Neural-network predictions for real and hypothetical materials (not simulated directly)

## Ba0.5Sr0.5TiO3/SrSnO3 on YInO3(001)
an ML model of a dielectric-dependent hybrid with spin–orbit coupling results
remark: this method failed a lab check
electron barrier from the first layer into the second: 0.14 eV

## Ho4SeTe3 (P63/mmc)
ML-r²SCAN results
shear modulus: 33.9 GPa

## fcc Co(111) on top of cubic RuGe(100)
ML-r²SCAN+rVV10 with HSE06 band edges results
remark: this method failed a lab check
electron barrier: 0.34 eV

## a-MgO-SiO₂ (molar ratio 69:31)
ML-r²SCAN+rVV10 results
remark: a learned potential made the glass
density: 2.89 g/cm³

## bilayer of YTe₃
ML-r²SCAN+rVV10 results
remark: this method failed a lab check
work of separation: 0.380 J/m²

## Li₄AsH (Cmc2₁, orthorhombic), (061) surface plane
ML-r²SCAN+rVV10 results
ionization potential: 3.54 eV

## ordered Mg₀.₄Cd₀.₂Zn₀.₄Te (I4̄m2, tetragonal), Cu dopant on a Mg site (Cu_Mg), in the growth limit that most favours this defect
ML-r²SCAN+rVV10 with HSE06 band edges results
remark: further charges may be stable
formation energy with Fermi level in mid gap: 0.07 eV

## Ac₃NaGeS₃ (Pm3̄m, cubic)
ML-r²SCAN+rVV10 results
predicted band gap: 0.00 eV